These calculated values have been blurred a little, so none is exact

Task: estimate the approximate HSE06 result for the H_i–H_i complex in wurtzite gallium(III) nitride (P63mc).
Answer: transition level above valence band (+2/0) 2.12 eV

Q: What does approximate HSE06 give for the Cl_C–N_i complex in 4H-carborundum (remark: Cl_C–N_i(+2) is lower with its parts further apart)?
A: The transition level above valence band (+2/0) is 0.95 eV.

Task: estimate the approximate HSE06 result for C on O's site next to interstitial H in HfO2 (Pca21) (remark: the host may rearrange around C_O–H_i(+7); C_O–H_i(+7) may not be converged; C_O–H_i(+5) may not be converged).
Answer: transition level above valence band (+7/+5) 2.17 eV

Task: estimate the approximate HSE06 result for Ca on Al's site next to interstitial Cu in α-Al2O3 (R-3c) (remark: Ca_Al–Cu_i(+3) may not be converged).
Answer: transition level above valence band (+3/+2) 0.66 eV